Surrogate-model predictions for known or invented materials

Calculations on Au3Ca4Rh (Pmm2, orthorhombic) with ML-r2SCAN yield an elastic stiffness constant C44 of 27.0 GPa. Calculations on InMgNd (P-62m, hexagonal) with ML-r2SCAN yield an elastic stiffness constant C44 of 53.0 GPa.